Calculated results with some random noise added

α-aluminum(III) oxide in R-3c, Si–Y complex (Si(Al)–Y(Al)); approximate hybrid DFT (HSE06); (+/-) transition level above the valence band 6.5 eV